Machine-learning estimates, not calculations

According to surrogate HSE, an arsenic atom occupying an oxygen lattice site paired with a lanthanum atom occupying a hafnium lattice site (As_{O}–La_{Hf}) in orthorhombic hafnium(IV) oxide [Pca2_1, #29] (remark: shallow levels aren't counted) has a trap level Et − Ev (6+/4+) of 1.16 eV.

At the ML-HSE level, Bi on C's site next to P on C's site in C [Fd-3m] (remark: shallow levels aren't counted) shows a trap level Et − Ev (2+/+) of 1.92 eV.